Predictions of a model fitted to DFT (not calculations)

| Compound | Symmetry | Case | Functional | Remark | Result |
|---|---|---|---|---|---|
| La2 Ni2 Pd1 | P4/mbm, tetragonal | diffusion of interstitial palladium, path: the easiest | ML-r2SCAN on a learned potential's paths | - | activation barrier for hopping 0.4 eV |
| PtTe contact to monolayer GeSe | - | - | ML-r2SCAN+rVV10 with HSE06 band edges | this method failed a lab check | electron injection barrier 1.4 eV |
| Pt alloyed with Sr (T = 700 K) | - | - | ML-r2SCAN | - | GB segregation free energy -1.5 eV |
| SrMg5Ir | Cmcm | - | ML-r2SCAN | - | shear modulus 25 GPa |